According to ML-r2SCAN, Ba10Ga20Ni3Pd15Pb2 in Pmmm has a B/G of 2.6. At the ML-r2SCAN level, La2CoRh3Ga4 in P-4m2 shows a B/G of 4.0. At the ML-r²SCAN+rVV10 level, Sb3AsBr8F12 in P4/n shows a B/G of 2.3. According to ML-r2SCAN, Sc2Mg4GeIr in Amm2 has a B/G of 2.2. According to ML-r²SCAN+rVV10, Pa3VMoSe10 in R3m has a B/G of 1.9. At the ML-r2SCAN level, Sr5Mn3N9 in P63mc shows a B/G of 2.1. At the ML-r2SCAN level, CaScNi4 in F-43m shows a B/G of 2.6. According to ML-r2SCAN, NbW2Cr5 in I4/mmm has a B/G of 1.7. According to ML-r2SCAN, TiNiRhGe in I-4m2 has a B/G of 3.3. At the ML-r²SCAN+rVV10 level, ordered Sr3As0.5P1.5 in R3 shows a B/G of 2.7. At the ML-r2SCAN level, Ti3NbC3 in Cmcm shows a B/G of 1.6. According to ML-r2SCAN, ZnFe5 in P21/c has a B/G of 2.6. According to ML-r2SCAN, Ni5PtGe2 in I4/mmm has a B/G of 2.3. According to ML-r²SCAN+rVV10, Gd3Au3Nb4 in I-43d has a B/G of 2.8. According to ML-r2SCAN, Dy3MnIn3Ge2 in P-62m has a B/G of 1.6. At the ML-r2SCAN level, Pd6CuAs in I4/mmm shows a B/G of 4.1. At the ML-r2SCAN level, La9C56 in C2/m shows a B/G of 1.8. At the ML-r²SCAN+rVV10 level, BaAg2VSe3S in P1 shows a B/G of 2.6. At the ML-r2SCAN level, BaCr4Cu2Pd2Ru in F-43m shows a B/G of 2.6. At the ML-r2SCAN level, V2Pd13 in P-1 shows a B/G of 3.0. According to ML-r2SCAN, Ca5Ge2P in I4/mcm has a B/G of 1.3. According to ML-r²SCAN+rVV10, SbBe2GaAs4 in I-42m has a B/G of 1.4. At the ML-r2SCAN level, YHLu2 in P21/m shows a B/G of 1.6. According to ML-r2SCAN, CuRuO4 in Pnc2 has a B/G of 2.3.